Estimates for ideal, clean interfaces

formula	method	remark	work of separation [J/m²]
LaN(100)/ZnGa2O4(100) interface	ML-r2SCAN+rVV10	-	1.65
NiGe(101)/CdBr2(0001) interface	ML-r2SCAN+rVV10	this method failed a lab check: work of separation	0.26
Ta2C(01-11)/Cr2AlC(10-10) interface	ML-r2SCAN+rVV10	-	2.75
Pm-3n Mo3Si(110) on R-3m RbDyO2(10-14)	ML-r2SCAN+rVV10	this method failed a lab check: work of separation	1.79
Pm-3n V3Sn(100) on Cmcm InI(010)	ML-r2SCAN+rVV10	this method failed a lab check: work of separation	1.43
Zr3Al3C5(0001)/monoclinic MoO2(010) interface	ML-r2SCAN+rVV10	-	3.14
I-42d AgGaTe2(110) on P21/c As2Se3(010)	ML-r2SCAN+rVV10	-	0.29
LiYF4(101) (scheelite type)/Os(0001) interface	ML-r2SCAN+rVV10	this method failed a lab check: a work of adhesion's change between two substrates	0.64
YCu5(0001)/BaMoO3(111) interface	ML-r2SCAN+rVV10	-	2.45
PrB6(111)/Tl(0001) interface	ML-r2SCAN+rVV10	-	0.85
YIr2(111)/TiAl3(001) interface	ML-r2SCAN+rVV10	-	3.82
VB(111) (CrB type)/Cu(111) interface	ML-r2SCAN+rVV10	this method has passed no lab check, and failed one on pairs that react	3.66
TaN(10-10) (P-62m)/CaCN2(11-20) interface	ML-r2SCAN+rVV10	this method failed a lab check: work of separation	1.62
P63/mmc Ti2GaC(0001) on P6/mmm YGa2(10-11)	ML-r2SCAN+rVV10	-	3.32
cubic La(111)/TaAs(101) interface	ML-r2SCAN+rVV10	-	3.08
Ni3P(101)/Cd(0001) interface	ML-r2SCAN+rVV10	-	2.05
Pm-3m LaPb3(110) on P-62m TaN(10-10)	ML-r2SCAN+rVV10	-	2.51
TiSi(001)/CoGa3(100) interface	ML-r2SCAN+rVV10	-	2.49
Zr5Ge3(10-10)/CsCl(100) interface	ML-r2SCAN+rVV10	this method failed a lab check: work of separation	0.97
ZrOS(110)/SnO2(100) interface	ML-r2SCAN+rVV10	-	1.28
Bi2GeO5(100)/rhombohedral LaAlO3(01-12) interface	ML-r2SCAN+rVV10	-	1.92
Tb(0001)/TaC(100) interface	ML-r2SCAN+rVV10	-	2.84
Ti(0001)/Zr3GeO8(101) interface	ML-r2SCAN+rVV10	this method failed a lab check: work of separation	3.63
Li(110) on BaF2(110) (fluorite structure)	ML-r2SCAN+rVV10	this method failed a lab check: a work of adhesion's change between two substrates	0.62